Surrogate-model predictions

| compound | space group | system | theory | neutral complex dissociation energy [eV] |
|---|---|---|---|---|
| monoclinic HfO2 | P21/c | interstitial H next to interstitial Li | estimated HSE06 | 3.36 |